Estimated by a model fitted to DFT

hexagonal La2O3, one Si atom in place of a host La atom with B occupying one La site as its nearest neighbour by ML-predicted HSE06 -> binding energy (positive if they attract) (Fermi level at mid-gap) 0.55 eV
wurtzite GaN, Be_Ga-Ga_i complex by ML-predicted HSE06 -> pair binding energy for a Fermi level at the conduction band's bottom 2.3 eV